Compound & Space group & Functional & Plasma frequency [eV] \\
\hline
AlIr$_4$Ti$_3$ & Pmmm, No. 47 & ML-DFT-r2SCAN & 4.45 \\
Ge$_4$In$_6$La$_3$Sr$_9$ & Pmn2$_1$, No. 31 & ML-DFT-r2SCAN & 1.29 \\